Approximate values from a learned model for known or invented materials (not first-principles results).

| compound | space group | system | theory | remark | ε(0/−1) − Ev [eV] |
|---|---|---|---|---|---|
| Ag4P2S7 | C2/c | As on S's site | ML-hybrid DFT (HSE06) | further charges may be stable | 1.06 |
| Ca2MgSb2 | Cmc2_1 | vacancy on the Sb sublattice | ML-r2SCAN+rVV10 with HSE06 band edges | further charges may be stable | 1.33 |
| Ag2Hf(SO3)2F2 | Cmce | Ta replacing Hf | ML-hybrid DFT (HSE06) | further charges may be stable | 3.19 |
| ordered SnSe0.5S1.5 | Pm | vacancy on the S sublattice | ML-DD-RSH-CAM | further charges may be stable | 1.93 |